Tl₃TeF (R3) was studied in ML-r2SCAN meta-GGA, where its n-type DOS effective mass equals 0.78 m_0.
BaSr₂SbAs (P2₁) was studied in ML-r2SCAN+rVV10, where its n-type DOS effective mass equals 0.43 m_0.
Within ML-r2SCAN meta-GGA, Ba₂(HF)₂(HF₂)₂(PF₆)F (P4₁22) is found to have an n-type DOS effective mass of 0.63 m_0.
Within ML-r2SCAN meta-GGA, InHfTaO₆ (indium hafnium tantalum oxide) (P3̄1c) is found to have an n-type DOS effective mass of 0.85 m_0.
Within ML-r2SCAN meta-GGA, Mg₂NiN₂ (magnesium nickel nitride) (I4/mmm) is found to have an n-type DOS effective mass of 6.8 m_0.
Cs₃NaAg₂H₆ (cesium sodium silver hydride) (P3̄m1) was studied in ML-r2SCAN+rVV10, where its n-type DOS effective mass equals 1.47 m_0.
U₂I₃Br₃ (P6̄2m) was studied in ML-r2SCAN+rVV10, where its n-type DOS effective mass equals 2.04 m_0.
Within ML-r2SCAN+rVV10, K₃La₃CeS₈ (potassium lanthanum cerium sulfide) (R3̄m) is found to have an n-type DOS effective mass of 28 m_0.
MnBi6Br8 (R-3) was studied in ML-r2SCAN+rVV10, where its n-type DOS effective mass equals 0.98 m_0.
LiCdInP2 (P-4m2) was studied in ML-r2SCAN meta-GGA, where its n-type DOS effective mass equals 0.114 m_0.
Within ML-r2SCAN+U, Pb3Mn5V2O16 (P-3m1) is found to have an n-type DOS effective mass of 2.14 m_0.
AcMg₃As₃ (actinium magnesium arsenide) (R3̄) was studied in ML-r2SCAN+rVV10, where its n-type DOS effective mass equals 1.60 m_0.
Within ML-r2SCAN meta-GGA, Li₈Os₃RuO₁₂ (lithium osmium ruthenium oxide) (Immm) is found to have an n-type DOS effective mass of 6.5 m_0.
strontium peroxide (P2₁/c) was studied in ML-r2SCAN meta-GGA, where its n-type DOS effective mass equals 1.99 m_0.
Tb₂TeO₂ (Immm) was studied in ML-r2SCAN+rVV10, where its n-type DOS effective mass equals 2.66 m_0.
Within ML-r2SCAN+rVV10, Al₃GaH₂₄C₂₈O₂ (C2) is found to have an n-type DOS effective mass of 4.8 m_0.
Within ML-r2SCAN+rVV10, K₂BaThSe₄ (potassium barium thorium selenide) (P2/m) is found to have an n-type DOS effective mass of 1.00 m_0.
C16H14N2O4 (P-1) was studied in ML-r2SCAN+rVV10, where its n-type DOS effective mass equals 6.0 m_0.
Within ML-r2SCAN+rVV10, NiH₂C₇NO₄ (P1) is found to have an n-type DOS effective mass of 8.0 m_0.
C₁₈H₁₈N₄S₄ (Pmn2₁) was studied in ML-r2SCAN+rVV10, where its n-type DOS effective mass equals 5.7 m_0.
Within ML-r2SCAN+U, Ni₂FeVO₆ (nickel iron vanadium oxide) (R3) is found to have an n-type DOS effective mass of 11.8 m_0.
Mg₃Si₂O₅(OH)₄ (Pcca) was studied in ML-r2SCAN+rVV10, where its n-type DOS effective mass equals 0.49 m_0.
Within ML-r2SCAN+rVV10, BaPa₂Se₆ (barium protactinium selenide) (C2/m) is found to have an n-type DOS effective mass of 13.9 m_0.
Within ML-r2SCAN+rVV10, BaK₂Br₄ (barium potassium bromide) (I4̄2d) is found to have an n-type DOS effective mass of 0.42 m_0.
Within ML-r2SCAN+U, AcMn₂O₅ (actinium manganese oxide) (Pbam) is found to have an n-type DOS effective mass of 6.9 m_0.
Within ML-r2SCAN meta-GGA, TlZn2PaO6 (C2/m) is found to have an n-type DOS effective mass of 0.55 m_0.
CeSeCl (P2₁/c) was studied in ML-r2SCAN+rVV10, where its n-type DOS effective mass equals 15.1 m_0.
ZnSi₂O₅ (C222₁) was studied in ML-r2SCAN meta-GGA, where its n-type DOS effective mass equals 0.51 m_0.
Within ML-r2SCAN+rVV10, CaN₂Te₄ (Fdd2) is found to have an n-type DOS effective mass of 1.18 m_0.
sodium selenide (Cmcm) was studied in ML-r2SCAN meta-GGA, where its n-type DOS effective mass equals 0.243 m_0.
K3Na3Sr6Ga2As8 (P-1) was studied in ML-r2SCAN+rVV10, where its n-type DOS effective mass equals 0.27 m_0.
MoSb₂F₁₂ (P1̄) was studied in ML-r2SCAN+U+rVV10, where its n-type DOS effective mass equals 14.9 m_0.